Neural-network predictions for real and hypothetical materials (not first-principles results).

- Ga1 Pd3 (space group R-3m, #166): ML-r2SCAN longitudinal sound speed 4.61 km/s
- Ba3YIr (space group Cc): ML-r2SCAN+rVV10 longitudinal sound speed 2.18 km/s
- barium hexafluoroarsenate (Ba(AsF6)2) (space group P-4m2, #115): ML-r2SCAN+rVV10 longitudinal sound speed 2.64 km/s
- Cs8 Nb6 O19 (space group I4/m, #87): ML-r2SCAN longitudinal sound speed 2.97 km/s
- Ca7In2Pd22Pt (space group P4/mmm): ML-r2SCAN longitudinal sound speed 4.23 km/s
- La2PbC3O8 (space group P-1): ML-r2SCAN longitudinal sound speed 4.43 km/s
- C6H16F6N4O4Re (space group P-1, #2): ML-r2SCAN+rVV10 longitudinal sound speed 3.40 km/s
- dibarium germanate (Ba2GeO4) (space group Pnma, #62): ML-r2SCAN longitudinal sound speed 4.46 km/s
- N1 Si1 V2 (space group R-3m, #166): ML-r2SCAN longitudinal sound speed 7.84 km/s
- As2 Cu1 Lu2 O2 Zn1 (space group P-3m1, #164): ML-r2SCAN longitudinal sound speed 4.31 km/s
- Au2 Cu2 Zn7 (space group C2/m, #12): ML-r2SCAN longitudinal sound speed 4.07 km/s
- LaCl2 (space group I4/mmm): ML-r2SCAN+rVV10 longitudinal sound speed 4.17 km/s
- Nb2WAu (space group P4/nmm): ML-r2SCAN longitudinal sound speed 4.50 km/s
- C1 Er4 P1 Se2 (space group P2/m, #10): ML-r2SCAN longitudinal sound speed 4.75 km/s
- H2 O12 P4 Sr1 (space group P21/c, #14): ML-r2SCAN longitudinal sound speed 4.89 km/s
- C8 Cu1 N4 Rh3 Y4 (space group Pmm2, #25): ML-r2SCAN longitudinal sound speed 6.19 km/s
- Sc4RhGeGa2 (space group R-3m): ML-r2SCAN longitudinal sound speed 5.11 km/s
- Ca5 Mg4 Y1 (space group P4/mmm, #123): ML-r2SCAN longitudinal sound speed 4.94 km/s
- Pt5Ni3 (space group C2/c): ML-r2SCAN longitudinal sound speed 4.44 km/s
- Al1 Ge2 La2 (space group C2/m, #12): ML-r2SCAN longitudinal sound speed 4.52 km/s
- BaIr2O5(SeO3)2 (space group Imma): ML-r2SCAN longitudinal sound speed 4.79 km/s
- As4 Ca2 Hf1 Zr1 (space group P2/m, #10): ML-r2SCAN longitudinal sound speed 5.06 km/s
- Cu1 Ga1 Mo2 O8 (space group P2/c, #13): ML-r2SCAN longitudinal sound speed 6.19 km/s
- Ni1 Ru1 Te4 (space group I4/mcm, #140): ML-r2SCAN longitudinal sound speed 4.07 km/s